Neural-network predictions

With ML-DFT-r2SCAN, we obtain for the (0001) face of Sc-Zr-Ba compound ScZrBa3 (No. 155) a surface formation energy of 0.36 J/m².
With ML-DFT-r2SCAN, we obtain for the (100) face of B2Zn3Ge (No. 227) a *OH adsorption energy ΔE from r2SCAN of -1.14 eV.